Estimates, from a fitted model

# ML-estimated band gap [eV]; ML-estimated heat conductivity [W m⁻¹ K⁻¹]
AlIn2GaAs4: 1.2 5.3
La2Fe2IO9: 2.3 2.34
silver aluminum gallium telluride AgAl0.93Ga0.07Te2: 2.1 1.05
BNi2O10V2Y: 2.3 3.11
lithium cadmium telluride Li2CdTe2: 2.2 1.30
Mg2Ge0.22Si0.78 (Fm-3m, No. 225): 0.76 4.01
calcium lead fluoride Ca0.25Pb0.75F2: 5.8 0.92
rubidium gallium palladium arsenide Rb3Ga0.94Pd0.06As2: 1.0 0.83
As1 F3 H6 O2 S1: 4.9 1.05
Cu0.85Ni0.15EuO2: 2.0 3.30
B3 Lu1 O9 Sr3: 6.3 1.85
LiFe7SiB6O19: 3.0 3.46
Sn0.985B0.015Se2 (P-3m1, No. 164): 1.1 4.81
Ag1 Ge3 Lu3 O11: 4.3 2.59
GaAs0.99N0.01: 1.3 22.2
Gd4BrCl3O4: 5.6 2.33